Output of a DFT surrogate for real and hypothetical materials

2H-AgAlO<sub>2</sub> (10-10)/cubic GaP (110) heterostructure | ML-r2SCAN+rVV10 with HSE06 band edges | valence band offset E<sub>v</sub>(AgAlO<sub>2</sub>) − E<sub>v</sub>(GaP): -1.46 eV
amorphous Si<sub>0.67</sub>Zr<sub>0.17</sub>Zn<sub>0.16</sub>O<sub>1.84</sub> | ML-r2SCAN+rVV10 (remark: a learned potential made the glass) | formation energy: -2.91 eV atom⁻¹
amorphous Lu<sub>0.6</sub>Hf<sub>0.4</sub>O<sub>1.46</sub>N<sub>0.16</sub>/GaN | ML-r2SCAN with hybrid band edges (remark: a learned potential made the glass; this method failed a lab check) | electron barrier height: 1.51 eV
monolayer WSi2N4 on HfSiS | ML-r2SCAN+rVV10 | work of adhesion W<sub>adh</sub> for rigid separation: 0.32 J/m²
ordered Ba<sub>0.5</sub>Ca<sub>0.5</sub>SeO<sub>4</sub> (space group No. 148) | ML-HSE | estimated bandgap: 6.13 eV
fcc Pt (111)/cubic KMgF<sub>3</sub> (110) stack | ML-r2SCAN+rVV10 (remark: this method failed a lab check) | separation work: 0.59 J/m²
SrSc<sub>3</sub> (space group No. 194) | ML-r²SCAN | Drude plasma energy ħΩ_p: 1.84 eV
Li5AgSb2 (space group P-4m2) | ML-r2SCAN+rVV10 | m<sub>e</sub>*: 0.35 m_e